ML-r2SCAN+rVV10 predicts that cubic Pt(111) with a monoclinic MoO2(100) overlayer (remark: this method failed a lab check) has a work of separation W_sep of 2.1 J/m².